Note that the room-temperature ML-estimated shear modulus G of B₂OsS₂F₁₈ is 6.2 GPa.